These calculated values have been blurred a little, so none is exact

monoclinic ZrO2 (P21/c), 1NN complex of F substituting for O with a single Sr atom replacing Zr; approximate HSE06 (remark: the host may rearrange around F_O–Sr_Zr(+1); the host may rearrange around Sr_Zr(0)); energy released by the reaction F_O(+1) + Sr_Zr(0) → F_O–Sr_Zr(+1): 0.61 eV